Output of a DFT surrogate for possibly hypothetical materials.

## CuPt₃Ga₂ [P6/mmm], neutral Cu-site vacancy (VCu), Cu-rich limit
ML-DFT (r2SCAN) results
ΔEf: 0.5 eV

## Pr₆Nd₄Mg₄Fe₆Se₁₀O₁₅ [I4/mmm], neutral Se-site vacancy (VSe), Se-rich limit
ML-DFT (r2SCAN) results
ΔEf: 3.7 eV

## Bi3PdO7 [C2221], neutral Bi vacancy, Bi-rich
ML-DFT (r2SCAN) results
ΔEf: 4.3 eV

## Ni₃Cu₂ [I4/mmm], neutral Ni-site vacancy (VNi), Ni-rich limit
ML-DFT (LDA) results
ΔEf: 1.3 eV